These calculated values have been blurred a little, so none is exact

aluminum nitride (AlN), S–vacancy complex (S_N–v_Al) by approximate DFT-HSE06 (remark: S_N–v_Al can rearrange into a lower defect; v_Al can rearrange into a lower defect) → E_b (Fermi energy at the conduction band edge, energy cost of separating the pair) 3.04 eV